Values estimated by a neural network for materials that may not exist (not calculations).

Calculations on Au(111) [Fm-3m] on a CdO(100) [Fm-3m] substrate with ML-r²SCAN+rVV10 with HSE06 band edges (remark: this method failed a lab check) yield an electron barrier of -0.47 eV.
With ML-r²SCAN+rVV10 with HSE06 band edges, we obtain for Sr(111) on top of CaTiO₃(100) an electron barrier of -0.01 eV.
With ML-r²SCAN+rVV10, we obtain for a (11-20)-oriented surface of V₅CN₄ [P-6m2, No. 187] a work function of 4.44 eV.
With ML-r²SCAN+rVV10, we obtain for Cr(110) on Ta-ended Ta2B(001) (CuAl2 structure) (remark: this method failed a lab check) a work of separation of 4.64 J/m².